compound; space group; system; theory; remark; result
SrYAgS3; C2/m; -; ML-r2SCAN+rVV10; -; electron effective mass m* 0.42 m0
monolayer MoSi2N4 on CoSi2(111); -; -; ML-r2SCAN+rVV10 with HSE06 band edges; this method failed a lab check; n-type SBH 1.29 eV
Y3HfPd8; R3m; -; ML-r²SCAN; -; plasma frequency ωp 3.14 eV
Cs2Cu2TiSe4; P42/mcm; -; ML-r2SCAN+rVV10; -; effective hole mass 1.21 m0
Fr2BaZnCl6; Fm-3m; -; ML-r2SCAN+rVV10; -; electron effective mass m* 0.40 m0
Ba4Si2O7F2; P21/c; O on F's site; ML-HSE06; further charges may be stable; acceptor level (-/0) above Ev 1.55 eV
rock-salt NiO(100)/rhombohedral NaYS2(10-14) junction; -; -; ML-r2SCAN+rVV10; this method failed a lab check; ideal work of separation (W_sep) 1.03 J/m²
δ-Ni2Si(001)/InSe(0001) (P63/mmc) junction; -; -; ML-r2SCAN+rVV10; this method failed a lab check; ideal work of separation (W_sep) 0.77 J/m²
Rb2GeSe3; C2/m; (001) surface, from the bulk band edges; ML-r2SCAN+rVV10; -; IP 4.79 eV
VZn2GeS5; I41/amd; -; ML-r2SCAN+rVV10; -; electron effective mass m* 0.88 m0
SiSeS; Cmmm; Bi dopant on a S site; ML-HSE06; further charges may be stable; donor level (0/+) above Ev 1.07 eV
VPd15B8; Cm; -; ML-r²SCAN; -; shear modulus 48.4 GPa